Approximate values: calculated results with some random noise added.

With approximate r2SCAN+rVV10 with HSE06 band edges, the hole barrier from AlAs into Ag<sub>2</sub>GeS<sub>3</sub> for the AlAs (110)/Ag<sub>2</sub>GeS<sub>3</sub> (100) heterointerface is about 0.2 eV.
For the HfSe<sub>2</sub> (0001)/SiO<sub>2</sub> (101) (P4<sub>1</sub>2<sub>1</sub>2) heterointerface, the hole barrier from HfSe<sub>2</sub> into SiO<sub>2</sub> expected from approximate r2SCAN+rVV10 with HSE06 band edges is about 4.92 eV.
In approximate r2SCAN+rVV10 with HSE06 band edges, the hole barrier from MoS<sub>2</sub> into Cu<sub>2</sub>HgSiTe<sub>4</sub> associated with R3m MoS2(0001) on I-42m Cu2HgSiTe4(103) is about -0.4 eV.
The approximate r2SCAN+rVV10 with HSE06 band edges prediction for the hole barrier from GaN into InGaN<sub>2</sub> of the hexagonal GaN (11-20)/InGaN<sub>2</sub> (010) [wurtzite (10-10)] heterointerface is about -1.15 eV.
When the MgO<sub>2</sub>H<sub>2</sub> (0001)/TiS<sub>2</sub> (0001) heterointerface is treated with approximate r2SCAN+rVV10 with HSE06 band edges, the hole barrier from MgO<sub>2</sub>H<sub>2</sub> into TiS<sub>2</sub> is -0.65 eV.
Here the hole barrier from Mg<sub>3</sub>P<sub>2</sub> into Si<sub>3</sub>Ge for Ia-3 Mg3P2(100) on P-4m2 Si3Ge(110) [diamond structure (100)] is given by approximate r2SCAN+rVV10 with HSE06 band edges as -1.40 eV.
System: P41212 TeO2(100) on R-3m RbDyS2(11-20) (remark: 4f levels left out); functional: approximate r2SCAN+rVV10 with HSE06 band edges; hole barrier from TeO<sub>2</sub> into RbDyS<sub>2</sub>: -1.02 eV.
In this work, the hole barrier from MgB<sub>4</sub> into GeTe for the MgB<sub>4</sub> (101)/rhombohedral GeTe (11-20) heterointerface at the approximate r2SCAN+rVV10 with HSE06 band edges level is 0.46 eV.
With exchange and correlation described by approximate r2SCAN+rVV10 with HSE06 band edges, the hole barrier from Sb<sub>2</sub>Se<sub>3</sub> into YPtSb for the Sb<sub>2</sub>Se<sub>3</sub> (100)/YPtSb (110) heterointerface is -1.62 eV.
For the cubic CdS (110)/MgF<sub>2</sub> (110) heterointerface, we find the approximate r2SCAN+rVV10 with HSE06 band edges hole barrier from CdS into MgF<sub>2</sub> to be about 4.54 eV.
What does approximate r2SCAN+rVV10 with HSE06 band edges give for the hole barrier from NiWO<sub>4</sub> into PbO of the NiWO<sub>4</sub> (120)/PbO (100) heterointerface? about -2.01 eV.
What does approximate r2SCAN+rVV10 with HSE06 band edges give for the hole barrier from InN into CoCr<sub>2</sub>O<sub>4</sub> of the InN (11-20)/CoCr<sub>2</sub>O<sub>4</sub> (100) heterointerface? about -0.3 eV.
For the RbSmS<sub>2</sub> (10-14)/BaZnOS (010) heterointerface (remark: 4f levels left out), we find the approximate r2SCAN+rVV10 with HSE06 band edges hole barrier from RbSmS<sub>2</sub> into BaZnOS to be 1.04 eV.
